Output of a DFT surrogate for materials that may not exist (not calculations).

ML-r2SCAN+rVV10 predicts that Ge$_2$Se$_3$S (C2/m) (remark: without LO-TO splitting) has a highest Γ-point phonon frequency of 379 1/cm. ML-r2SCANh predicts that Ho$_6$OsO$_{12}$ (R$\bar{3}$) (remark: without LO-TO splitting) has a highest Γ-point phonon frequency of 751 1/cm. ML-HSE06 hybrid DFT predicts that Na$_2$TiO$_3$ (R$\bar{3}$c) (remark: without LO-TO splitting) has a highest Γ-point phonon frequency of 771 1/cm. ML-r2SCAN meta-GGA predicts that CaIn2O4 (Pnma) (remark: without LO-TO splitting) has a highest Γ-point phonon frequency of 640 1/cm. ML-r2SCANh gives InBS3 (P61) (remark: without LO-TO splitting) a highest Γ-point phonon frequency of 833 1/cm. ML-r2SCAN meta-GGA predicts that Ca2Al4In2Se11 (P-1) (remark: without LO-TO splitting) has a highest Γ-point phonon frequency of 431 1/cm. ML-r2SCAN meta-GGA gives Ca$_2$InSbO$_6$ (P2$_1$/c) (remark: without LO-TO splitting) a highest Γ-point phonon frequency of 727 1/cm. ML-r2SCAN meta-GGA gives Ac7W4O19 (C2/m) (remark: without LO-TO splitting) a highest Γ-point phonon frequency of 776 1/cm. ML-r2SCAN meta-GGA predicts that BaPbV$_2$O$_7$ (P2$_1$) (remark: without LO-TO splitting) has a highest Γ-point phonon frequency of 939 1/cm. ML-r2SCAN meta-GGA predicts that Na$_3$AlN$_2$ (Pbcm) (remark: without LO-TO splitting) has a highest Γ-point phonon frequency of 757 1/cm. ML-r2SCAN meta-GGA predicts that SrSc2RuO6 (R3) (remark: without LO-TO splitting) has a highest Γ-point phonon frequency of 681 1/cm. ML-r2SCAN meta-GGA predicts that LaP$_2$ (Cc) (remark: without LO-TO splitting) has a highest Γ-point phonon frequency of 424 1/cm. ML-r2SCAN+rVV10 predicts that Na3Ag4Te2F15 (P21) (remark: without LO-TO splitting) has a highest Γ-point phonon frequency of 549 1/cm. ML-r2SCAN meta-GGA gives K$_2$Ni$_3$S$_4$ (Fddd) (remark: without LO-TO splitting) a highest Γ-point phonon frequency of 374 1/cm. ML-HSE06 hybrid DFT gives BaGeSb$_8$O$_{12}$Cl$_6$ (P2/m) (remark: without LO-TO splitting) a highest Γ-point phonon frequency of 818 1/cm. ML-r2SCAN+rVV10 gives NdBi$_3$S$_6$ (P$\bar{1}$) (remark: without LO-TO splitting) a highest Γ-point phonon frequency of 312 1/cm. ML-r2SCAN+rVV10 gives Ca3Te2Se (Immm) (remark: without LO-TO splitting) a highest Γ-point phonon frequency of 203 1/cm. ML-r2SCAN meta-GGA predicts that Y$_4$Al$_4$O$_{11}$ (Pm) (remark: without LO-TO splitting) has a highest Γ-point phonon frequency of 746 1/cm. ML-r2SCAN+rVV10 gives Al2TeSCl2 (Cm) (remark: without LO-TO splitting) a highest Γ-point phonon frequency of 539 1/cm. ML-r2SCAN meta-GGA predicts that 1T-Li$_2$NiO$_2$ (remark: without LO-TO splitting) has a highest Γ-point phonon frequency of 567 1/cm. ML-r2SCAN meta-GGA gives TiFeRuNi (F$\bar{4}$3m) (remark: without LO-TO splitting) a highest Γ-point phonon frequency of 271 1/cm. ML-r2SCAN+rVV10 predicts that Ba$_2$NI (R$\bar{3}$m) (remark: without LO-TO splitting) has a highest Γ-point phonon frequency of 333 1/cm. ML-r2SCAN meta-GGA gives BaAu(SeO$_3$)$_2$ (P2$_1$) (remark: without LO-TO splitting) a highest Γ-point phonon frequency of 845 1/cm. ML-r2SCAN meta-GGA predicts that Zr$_3$Ga$_4$C$_6$ (R$\bar{3}$m) (remark: without LO-TO splitting) has a highest Γ-point phonon frequency of 750 1/cm.